# Values estimated by a neural network for possibly hypothetical materials

We ran ML-DFT (r2SCAN) on a single chromium impurity atom in Ba (space group P63/mmc) and found that its heat of solution ΔH_sol from the pure element is 1.3 eV. When Mn8Pt4CoGe3O16(20-1) surface (space group C2) is calculated with ML-DFT (r2SCAN), the specific surface energy is 1.0 J m-2. We ran ML-r²SCAN+rVV10 with HSE06 band edges on the cubic BaSe(100)/tetragonal KGa3(112) heterojunction and found that its valence band offset E_v(BaSe) − E_v(KGa3) is -2.0 eV. When La7YW4O28 (space group P21) is calculated with ML-r²SCAN+rVV10 (remark: without LO-TO splitting), the maximum zone-center phonon frequency (no LO-TO splitting) is 968 cm⁻¹. When Ba2Ni3PdSb4 (space group R3m) is calculated with ML-DFT (r2SCAN), the Drude plasma frequency is 3.7 eV. We ran ML-r²SCAN+D3 on amorphous Ge20Sb10Se70 (remark: a learned potential made the glass) and found that its E_form is -0.2 eV atom⁻¹. We ran ML-DFT (r2SCAN) on the (111) surface of Ho2Cu2Zn3 (space group Cmmm) and found that its vacuum work function is 3.6 eV. We ran an ML model of a dielectric-dependent hybrid + SOC on a β-Al1.5In0.25Ga0.25O3/β-Al0.5In0.25Ga1.25O3 heterostructure, coherently strained to (001)-oriented β-Al0.5Ga1.5O3 (remark: this method failed a lab check) and found that its conduction band offset E_c(β-Al0.5In0.25Ga1.25O3) − E_c(β-Al1.5In0.25Ga0.25O3) is -0.7 eV. We ran ML-r²SCAN+rVV10 on Rb2SrCaI6 (space group Fm-3m) and found that its effective mass (holes) is 1.5 m0. When La2Ge2TeSe (space group P4/mmm) is calculated with ML-DFT (r2SCAN), the resistivity ρ at 300 K is 52 μΩ-cm. When OsTa on amorphous SiO2 is calculated with ML-DFT (r2SCAN) (remark: a learned potential made the glass), the unrelaxed work of separation is 2.1 J m-2. When SrGeO2(001) surface (space group Pmmn) is calculated with ML-DFT (r2SCAN), the E_vac − E_VBM is 5.3 eV. We ran ML-RPBE on Hf2ThB6(10-13) surface (space group P6/mmm) and found that its RPBE ΔE_ads(*H) is -0.9 eV. We ran ML-DFT (r2SCAN) on CrNi3O2Br2(112) surface (space group P4/mmm) and found that its specific surface energy is 0.4 J m-2. When Rb2V3Zn4F24 (space group Fm-3m) is calculated with ML-hybrid DFT (HSE06), the electronic dielectric constant is 2.4. We ran ML-r²SCAN+rVV10 with HSE06 band edges on Fdd2 Sr3P4(100) on P-4m2 CdZnTe2(112) [zincblende (110)] and found that its valence band offset E_v(Sr3P4) − E_v(CdZnTe2) is 0.1 eV. We ran ML-DFT (r2SCAN) on RbLa3PdSe2O4 (space group P-1) and found that its Tr(κ_L)/3 of the isotopically pure material at 300 K (BTE, r2SCAN functional) is 2.6 W/m·K. We ran ML-r²SCAN+rVV10 on Li2BaMg2GeTe2(10-14) surface (space group R-3m) and found that its E_vac − E_VBM is 3.4 eV. When Ba12RhPt5(011) surface (space group C2/m) is calculated with ML-r²SCAN+rVV10, the specific surface energy is 0.4 J m-2. We ran ML-r²SCAN+rVV10 on La7Ti3Al3N5 (space group P3m1) and found that its bulk modulus K is 87 GPa. We ran ML-r²SCAN+rVV10 on amorphous Si60Al24B16 oxynitride with 41% N (remark: a learned potential made the glass) and found that its modulus of elasticity in tension is 138 GPa. When Be2ZnS3(110) surface (space group Cmc21) is calculated with ML-DFT (r2SCAN), the E_vac − E_VBM is 6.7 eV. We ran ML-DFT (r2SCAN) on Ti2ZnNi3Se2S5 (space group P4mm) and found that its Drude plasma frequency is 1.2 eV. We ran ML-HSE06 + SOC on an AlAs0.4375P0.0625Sb0.5/InAlAs (In fraction 0.5625) heterostructure, coherently strained to (001)-oriented GaP0.3125Sb0.6875 (remark: this method failed a lab check) and found that its valence band offset E_v(AlAs0.4375P0.0625Sb0.5) − E_v(In0.5625Al0.4375As) is 0.2 eV. We ran ML-DFT (r2SCAN) on Pt8Ir2As (space group P4/mmm) (remark: without LO-TO splitting) and found that its maximum zone-center phonon frequency (no LO-TO splitting) is 224 cm⁻¹. We ran ML-DFT (r2SCAN) on Nb3Re2Si3 (space group Cmcm) (remark: without LO-TO splitting) and found that its maximum zone-center phonon frequency (no LO-TO splitting) is 459 cm⁻¹. We ran ML-HSE06 + SOC on a SiGe (Ge fraction 0.84375)/SiGe (Ge fraction 0.1875) heterostructure, coherently strained to (110)-oriented Si0.5Ge0.5 (remark: this method failed a lab check) and found that its valence band offset E_v(Si0.15625Ge0.84375) − E_v(Si0.8125Ge0.1875) is 0.6 eV. We ran ML-DFT (r2SCAN) on Zr3In on GaN(0001) and found that its specific interface energy γ_i is -1.9 J m-2. When a Sc antisite on the Ba site (ScBa) in BaAgScS3 (space group P21/m) is calculated with ML-r²SCAN with HSE06 band edges (remark: further charges may be stable), the donor level (+/0) above E_v is 1.6 eV. We ran ML-DFT (r2SCAN) on CaSn(PO4)2 (space group C2/m) and found that its predicted bandgap is 4.3 eV. When amorphous silicon-tellurium-selenium (25 at.% Si, 22 at.% Te and 53 at.% Se) is calculated with ML-r²SCAN with HSE06's shift (remark: a learned potential made the glass; this method failed a lab check), the predicted Tauc band gap is 1.5 eV. We ran ML-r²SCAN+rVV10 with HSE06 band edges on Fm-3m MgSe(100) on Fm-3m CaO(100) and found that its valence band offset E_v(MgSe) − E_v(CaO) is 1.3 eV.